Surrogate-model predictions

Ca₄As₂O (001) (I4/mmm) with a zinc thioaluminate (100) (Fd3̄m) overlayer was studied in ML-predicted r²SCAN+rVV10, where its interfacial work of separation equals 0.67 J m-2.
potassium fluoride (100) (Fm3̄m) with a strontium (101̄1) (P6₃/mmc) overlayer was studied in ML-predicted r²SCAN+rVV10 (remark: this method failed a lab check: work of separation), where its interfacial work of separation equals 0.27 J m-2.